Calculated results with some random noise added

compound	space group	system	functional	remark	result
hexagonal La2O3	P-3m1	Hf-on-La substitution directly beside F substituting for O	approximate HSE06	-	complex binding energy, F_O(+1) + Hf_La(+1) → F_O–Hf_La(+2) 0.06 eV
4H-SiC	P63mc	C vacancy adjacent to Ti substituting for Si	approximate HSE06	-	transition level above valence band (0/-1) 1.58 eV
alpha-Al2O3	R-3c	nearest-neighbor pair of gallium substituting for aluminum and carbon at an aluminum site	approximate HSE06	C_Al–Ga_Al(-5) can rearrange into a lower defect; C_Al–Ga_Al(-5) has rearranged away from the named sites; the host may rearrange around C_Al–Ga_Al(-5); some electrons of C_Al–Ga_Al(-5) may be the host's own; C_Al–Ga_Al(-5) may not be converged; the host may rearrange around C_Al(-3); some electrons of Ga_Al(-2) may be the host's own	energy lowering upon pairing, C_Al(-3) + Ga_Al(-2) → C_Al–Ga_Al(-5) 1.02 eV
crystalline InGaZnO4, with Ga and Zn ordered in rows	-	F on O's site next to Mg on Zn's site	approximate HSE06	-	binding energy for F_O(+1) + Mg_Zn(0) → F_O–Mg_Zn(+1) 0.23 eV
ZnTe	-	interstitial Ga atoms carrying total charge +1, zinc-blende	approximate r2SCAN	-	migration barrier (in all three dimensions) 0.74 eV
wurtzite GaN	-	interstitial N atom directly beside one Mn atom in place of a host Ga atom	approximate HSE06	-	transition level for 0/-1 relative to the VBM 2.58 eV
HfZrO4	Pc	Sr_Hf-H_i pair, an ordered alloy	approximate HSE06	the host may rearrange around Sr_Hf–H_i(+2); the host may rearrange around Sr_Hf(+1)	binding energy of the +2 complex 0.15 eV
Y3Al5O12	Ia-3d	S_O–V_O pair in charge state 0, garnet	approximate HSE06	At the highest saddle the closed shell isn't the lowest electronic state	kinetic barrier to long-range diffusion (along [1 -1 -1]) 3.77 eV
cubic Sc2O3	-	substitutional F on the O sublattice beside a F atom occupying an O site	approximate HSE06	-	fixed-charge binding energy (q = 0) 0.35 eV
fluorite CaF2	-	F_i defect and the V_Ca defect side by side	approximate HSE06	-	transition level above valence band (-1/-2) 2.58 eV
β-Ga2O3	-	Mg on the Ga sublattice and an interstitial H atom side by side	approximate HSE06	-	complex binding energy with E_F at mid-gap 0.47 eV
bixbyite In2O3	-	C on the O sublattice adjacent to the Ga_In substitutional defect	approximate HSE06	the host may rearrange around C_O(+4)	fixed-charge binding energy (q = +4) 1.1 eV
ZnSe	-	N_Se–V_Se pair, q = +1, zinc-blende	approximate r2SCAN	-	migration energy (in all three dimensions) 2.89 eV
silicon	-	complex of Sn occupying one Si site and F at an interstitial site at nearest-neighbour separation	approximate HSE06	-	E_B (neutral) -0.25 eV
bixbyite Y2O3	-	Ge_Y-Ge_Y complex	approximate HSE06	-	binding energy when E_F lies at the host's own trapped hole's level 0.3 eV
bulk 2H-MoS2	-	vacancy of Mo next to a vacancy of S	approximate HSE06	-	binding energy (attraction positive) for v_Mo(0) + v_S(0) → v_Mo–v_S(0) 2.25 eV
β-Si3N4	-	nearest-neighbour pair of Ge substituting for Si and Mg occupying one Si site	approximate HSE06	-	ε(0/-1) above the valence band maximum 0.28 eV
diamond	-	B on C's site next to Sn on C's site	approximate HSE06	-	E(0/-1) − E_VBM 2 eV
Cu2O	Pn-3m	Cl substituting for O paired with a single Na atom replacing Cu at nearest-neighbour distance	approximate HSE06	-	binding energy of the neutral pair 0.98 eV
monoclinic ZrO2	-	vacancy on the oxygen site beside titanium substituting for zirconium	approximate HSE06	-	+2/+1 level relative to the VBM 2.95 eV
wurtzite ZnO	P63mc	nearest-neighbour configuration of N at a site normally held by O and a single Mg atom replacing Zn	approximate HSE06	-	binding energy associated with Mg_Zn(0) + N_O(-1) → Mg_Zn–N_O(-1) -0.75 eV
wurtzite AlN	P63mc	first-neighbour pair formed by the V_Al defect and one C atom in place of a host N atom	approximate HSE06	C_N–v_Al(+4) can rearrange into a lower defect; C_N–v_Al(+4) may not be converged; C_N–v_Al can rearrange into a lower defect; v_Al can rearrange into a lower defect	binding energy (positive if they attract) (C_N(+3) + v_Al(+1) → C_N–v_Al(+4)) 7.33 eV
α-quartz SiO2	-	nearest-neighbor pair of an Al_Si substitution and substitutional Al on the Si sublattice	approximate HSE06	-	binding energy for all-neutral constituents 0.1 eV
germanium	-	B_Ge-B_Ge pair	approximate HSE06	-	charge-neutral pair binding energy -0.72 eV
zinc-blende CdTe	F-43m	nearest-neighbour configuration of the V_Cd defect and the Ag_Cd substitutional defect	approximate HSE06	Ag_Cd–v_Cd(-3) is lower with its parts further apart; Ag_Cd–v_Cd can rearrange into a lower defect	E_C − ε(-2/-3) 0.21 eV
zinc-blende GaAs	-	Si at an As site paired with Te substituting for As	approximate HSE06	-	neutral-state association energy 1.73 eV
hafnon (HfSiO4)	-	vacant O site and a single N atom replacing O on neighbouring sites	approximate HSE06	-	transition level below conduction band (+3/+2) 5.95 eV
ZrSiO4	I41/amd	S hopping via vacancies, zircon-type, on O's site, paired with a vacancy of O, charge +2	approximate r2SCAN	-	rate-limiting migration barrier (in all three dimensions) 1.97 eV
rock-salt MgO	-	Li atom occupying a Mg site paired with a H interstitial	approximate HSE06	-	binding energy associated with Li_Mg(-1) + H_i(+1) → Li_Mg–H_i(0) 1.12 eV
tetragonal SrTiO3	-	Ru_i in charge state +1, unpaired electrons: 1	approximate HSE06	The search reached its limit of time before it had tried every likely hop, so a lower path is likelier than usual; The lowest form's or the saddle's largest moves, in the smaller cell and then in HSE06, add up to over 0.8 Å, so HSE06's value is less sure	hopping barrier for long-range diffusion (in all three dimensions) 2.22 eV
bulk 2H-WSe2	-	Cl on the Se site paired with a Se vacancy, q = +1	approximate r2SCAN	-	migration barrier (within the (0 0 1) plane) 2.9 eV
BAs	F-43m	-4 state of Mg_B + V_B complex, zinc-blende	approximate HSE06	The guest and the vacancy have formal charges of one sign, so they may repel, and be kept together only by the definition; The r2SCAN search in 216 sites also met a path whose top is at only about 3.3 eV; The program warned of excitonic_instability at the lowest form or on the highest hop, so an electronic state may not be the lowest; At the highest saddle the closed shell isn't the lowest electronic state; In r2SCAN a state with 2 unpaired electrons is lower at the lowest form or the saddle, and no path was calculated in it	migration enthalpy (in all three dimensions) 4.04 eV